# ML estimates for possibly hypothetical materials

A P-on-As antisite defect in ordered CaSnAs0.5P1.5 (#5) (under the most favorable growth conditions for the defect) was studied in ML-r2SCAN with HSE06 band edges (remark: further charges may be stable), where its defect formation energy with EF halfway between the VBM and CBM equals 0.05 eV.

A Te-on-S substitution in SrCuScS3 (#63) (under the most favorable growth conditions for the defect) was studied in ML-r2SCAN+rVV10 with HSE06 band edges (remark: further charges may be stable), where its defect formation energy with EF halfway between the VBM and CBM equals 0.63 eV.

Interstitial Sb in InAl7Sb8 (C2) (in the growth that favours it most) was studied in ML-r2SCAN+rVV10 with HSE06 band edges (remark: further charges may be stable), where its defect formation energy with EF halfway between the VBM and CBM equals 3.10 eV.

Within an ML model of the study of a defect (r2SCAN+rVV10, against HSE06's band edges), a Ni interstitial defect in Sn3WO6 (#15) (remark: further charges may be stable) is found to have a defect formation energy (DFE) with EF at the center of the band gap, under defect-favoring growth conditions of 1.28 eV.

Within an ML model of the study of a defect (r2SCAN, against HSE06's band edges), a Zn interstitial defect in silicon dioxide (#15) (remark: further charges may be stable) is found to have a defect formation energy (DFE) with EF at the center of the band gap, under defect-favoring growth conditions of 2.75 eV.

Interstitial Cu in AlS (R3m) was studied in an ML model of the study of a defect (r2SCAN+rVV10, against HSE06's band edges) (remark: further charges may be stable), where its defect formation energy (DFE) with EF at the center of the band gap, under defect-favoring growth conditions equals 1.12 eV.

A C-on-N substitution in MgZn2SiN4 (#121) (under the most favorable growth conditions for the defect) was studied in ML-r2SCAN with HSE06 band edges (remark: further charges may be stable), where its defect formation energy with EF halfway between the VBM and CBM equals 2.60 eV.

Within ML-r2SCAN with HSE06 band edges, a Cl-on-O substitution in potassium orthostannate (#2) (under the most favorable growth conditions for the defect) (remark: further charges may be stable) is found to have a defect formation energy with EF halfway between the VBM and CBM of 1.16 eV.

An Ag-on-Zn antisite defect in Ag2Zn2SiO5 (#1) (under the most favorable growth conditions for the defect) was studied in ML-r2SCAN with HSE06 band edges (remark: further charges may be stable), where its defect formation energy with EF halfway between the VBM and CBM equals 1.19 eV.

Within ML-r2SCAN with HSE06 band edges, Nb on Ta's site in Na2TaNbO6 (R3) (in the growth that favours it most) (remark: further charges may be stable) is found to have a defect formation energy with EF halfway between the VBM and CBM of 0.39 eV.

An O interstitial defect in wurtzite-stannite Cu2HgSiSe4 (under the most favorable growth conditions for the defect) was studied in ML-r2SCAN with HSE06 band edges (remark: further charges may be stable), where its defect formation energy with EF halfway between the VBM and CBM equals 2.68 eV.

Within ML-r2SCAN with HSE06 band edges, a Pt-on-In substitution in MgInCl5 (#15) (under the most favorable growth conditions for the defect) (remark: further charges may be stable) is found to have a defect formation energy with EF halfway between the VBM and CBM of 1.03 eV.

Within ML-r2SCAN with HSE06 band edges, interstitial Ca in CaIn2O4 (P1) (in the growth that favours it most) (remark: further charges may be stable) is found to have a defect formation energy with EF halfway between the VBM and CBM of 0.52 eV.

A Fe-on-Si substitution in Si3P4 (#215) (under the most favorable growth conditions for the defect) was studied in ML-r2SCAN with HSE06 band edges (remark: further charges may be stable), where its defect formation energy with EF halfway between the VBM and CBM equals 2.33 eV.

Interstitial H in Mg4Te3Se (P-421c) (in the growth that favours it most) was studied in ML-r2SCAN+rVV10 with HSE06 band edges (remark: further charges may be stable), where its defect formation energy with EF halfway between the VBM and CBM equals 1.83 eV.

Within ML-r2SCAN with HSE06 band edges, I on Se's site in Rh2Ge3Se3 (R-3) (in the growth that favours it most) (remark: further charges may be stable) is found to have a defect formation energy with EF halfway between the VBM and CBM of 2.09 eV.